CaMgMo4O10(010) (space group Pbcn, #60)
functional: ML-r²SCAN
ionization potential: 3.71 eV

Li2Ca4ReI2Cl3F8(110) (space group Pna2_1, #33)
functional: ML-r²SCAN+rVV10
ionization potential: 4.86 eV